Estimates, from a fitted model

# ML-estimated elastic modulus E [GPa]; ML-estimated bulk modulus [GPa]; ML-estimated fusion temperature [K]; ML-estimated Debye temperature [K]
MgTi2C: 170 112 1900 556
Gd2BC: 100 73 1800 285
HgTlPS4: 29 23.3 780 161
Eu2Pb2O7: 170 160 1800 351
Ce2SnC: 90 66 1700 227
Ca4ZrN4: 120 95 1800 469
Sc0.72Yb1.28Si2O7 (C2/m, monoclinic): 200 158 2200 537
Ni3B2C3: 250 228 1500 590
ordered Hf1.5Zr1.5MoC4: 430 249 3200 612
Ti6Fe4C7Br3: 150 102 1800 421
AuPtGe: 90 163 1000 195
Ti0.41In0.59: 130 92 1400 301
Fe2AgPr: 78 78 1200 222
NbTiInN: 230 171 2000 408
ordered Ti3Sn0.5Si0.5Ru2: 220 186 1900 414
CaFe2Ge1.4Si0.6: 130 91 1400 367